Machine-learning estimates for possibly hypothetical materials:

La2O2(O2) (space group Amm2); ML-r²SCAN; electronic dielectric constant 4.01
ordered In0.25Ga0.75S (space group P6_3mc); ML-r²SCAN and r²SCAN+rVV10; electronic dielectric constant 6.16
Se3O3N2 (space group Cm); ML-HSE; electronic dielectric constant 4.05
MgBeS2 (magnesium beryllium sulfide) (space group I-42d); ML-HSE; electronic dielectric constant 4.34
CoFe2In3GaO10 (space group P1); ML-HSE06, on the structure from r²SCAN+U; electronic dielectric constant 4.51
Ba3Mn2NbO9 (barium manganese niobium oxide) (space group C2/m); ML-r²SCAN+U and HSE06; electronic dielectric constant 6.61
NaScO2 (space group R-3m); ML-r²SCAN; electronic dielectric permittivity εel (r2SCAN meta-GGA) 3.55
Li2Cr(CO3)(VO4) (space group P21); ML-HSE06, on the structure from r²SCAN+U; electronic dielectric constant 3.39
AgAlTiTe4 (silver aluminum titanium telluride) (space group I-4); ML-r²SCAN; electronic dielectric permittivity εel (r2SCAN meta-GGA) 10.0
Tb2SiO4Se (space group Pbcm); ML-r²SCAN+U and HSE06; electronic dielectric constant 4.56
Mg2Ti2V6Ga3O24 (space group P2); ML-r²SCAN; electronic dielectric constant 5.58
LaSc2MnAgO7 (space group P2/c); ML-HSE; electronic dielectric constant 5.15